Formula; Method; Remark; Valence band offset of the first layer with respect to the second layer [eV]
La0.5Y0.5Al0.75Sc0.25O3/AgTaO3 interface, strained to La0.5Y0.5ScO3 (001); an ML model of a dielectric-dependent hybrid+SOC; this method failed a lab check; -0.7
Sr0.5Pb0.5Sn0.75Ti0.25O3/PbZrO3 on Sr0.5Pb0.5Sn0.75Ti0.25O3(001); an ML model of a dielectric-dependent hybrid+SOC; this method failed a lab check; -0.3
YAlO3/NaTa0.5Sb0.5O3 interface, strained to PbHfO3 (001); an ML model of a dielectric-dependent hybrid+SOC; this method failed a lab check; 0.2
β-Al0.5In0.25Ga1.25O3/β-Al0.5In0.5GaO3 interface, strained to β-Al0.5Ga1.5O3 (010); an ML model of a dielectric-dependent hybrid+SOC; this method failed a lab check; -0.1
LaAl0.5Lu0.5O3/CaTiO3 interface, strained to SrTiO3 (001); an ML model of a dielectric-dependent hybrid+SOC; this method failed a lab check; 0.2
AgNbO3/K0.5Na0.5NbO3 interface, strained to SrSnO3 (001); an ML model of a dielectric-dependent hybrid+SOC; this method failed a lab check; 0.6
PbSnO3/LaScO3 interface, strained to LaScO3 (001); an ML model of a dielectric-dependent hybrid+SOC; this method failed a lab check; 0.6
PbTiO3/K0.5Na0.5Ta0.25Nb0.75O3 interface, strained to NaNbO3 (001); an ML model of a dielectric-dependent hybrid+SOC; this method failed a lab check; 1.3
BiScO3/PbTi0.5Ge0.5O3 on K0.5Ag0.5NbO3(001); an ML model of a dielectric-dependent hybrid+SOC; this method failed a lab check; -0.1
BaHf0.75Ti0.25O3/Sr0.5Pb0.5Hf0.75Ti0.25O3 interface, strained to PbTiO3 (001); an ML model of a dielectric-dependent hybrid+SOC; this method failed a lab check; -1.2
SrZrO3/KTa0.5Nb0.5O3 interface, strained to KTaO3 (001); an ML model of a dielectric-dependent hybrid+SOC; this method failed a lab check; -0.3
Ba0.5Pb0.5SnO3/BaSnO3 on SrZr0.75Sn0.25O3(001); an ML model of a dielectric-dependent hybrid+SOC; this method failed a lab check; 0.4